README: all listed values are machine-learned estimates of what the stated method would give and should not be cited as calculations or measurements. Some random noise has been added.

For the Au interstitial at the interface of Si(001) with an overlayer of Ni (fcc) (remark: an idealized interface), the segregation energy (best interface site versus semiconductor bulk, negative values favour pile-up) expected from estimated r²SCAN is -3.4 eV.
For an interface between TiSi<sub>2</sub> (C54) and SiGe(110) containing N at a site normally held by Si (remark: an idealized interface), the segregation energy at the estimated r²SCAN level of theory is about -3.94 eV.
The short answer is that the estimated r²SCAN dopant segregation energy for a single N atom replacing Si at the buried interface of V-covered Si(110) (remark: an idealized interface) is -3.55 eV.
Here the segregation energy per dopant atom for interstitial S sitting between the a-Zr<sub>0.6</sub>Tm<sub>0.4</sub>O<sub>1.54</sub>N<sub>0.17</sub> film and the Si(001) surface (remark: an idealized interface; a learned potential made the glass) is given by estimated r²SCAN as -2.1 eV.
For reference, the estimated r²SCAN dopant segregation energy (positive if the dopant prefers the semiconductor interior to every interface site) for Mn at an interstitial site at the SiGe(110) face beneath a layer of Hf<sub>2</sub>Cu (remark: an idealized interface) is about -1.94 eV.
For one Bi atom in place of a host Si atom at the plane of contact between TaB<sub>2</sub> (AlB2 type) and Si(111) (remark: an idealized interface), estimated r²SCAN gives the segregation energy (best interface site versus semiconductor bulk, negative values favour pile-up) as -1.0 eV.
With exchange and correlation described by estimated r²SCAN, the segregation energy (minimum dopant energy over interface sites minus its energy within the semiconductor) for a single H interstitial at the plane of contact between Ru<sub>2</sub>Si and SiGe(001) (remark: an idealized interface) is -1.03 eV.
With estimated r²SCAN, the best-site segregation energy for an interstitial Co atom at an interface site in the HfSi/SiGe(110) stack (remark: an idealized interface) is -3.0 eV.
Here the minimum segregation energy (interface minus semiconductor interior, at the most favourable site) for a single H interstitial in the interfacial region of Al/Si(110) (remark: an idealized interface) is given by estimated r²SCAN as -0.7 eV.
For Mn at an interstitial site at an interface site in the RhGa/Si(001) stack (remark: an idealized interface), the estimated r²SCAN segregation energy (final minus initial energy as the dopant leaves the semiconductor interior for the best interface site) is -1.96 eV.
For a system consisting of the W interstitial at the junction of Ag and Ge(111) (remark: an idealized interface), the estimated r²SCAN segregation energy (final minus initial energy as the dopant leaves the semiconductor interior for the best interface site) is -1.2 eV.
The estimated r²SCAN result for the interface segregation energy (referenced to the dopant inside the semiconductor, negative if the best interface site attracts it) of As occupying one Ge site at the buried interface of FeGe-covered Ge(110) (remark: an idealized interface) is -1.19 eV.
Within estimated r²SCAN, the segregation energy (minimum dopant energy over interface sites minus its energy within the semiconductor) for HfNi<sub>2</sub>Si<sub>2</sub> (relaxed from COD 1539240) on Si(111) with interstitial Na at the interface (remark: an idealized interface) comes to -1.7 eV.
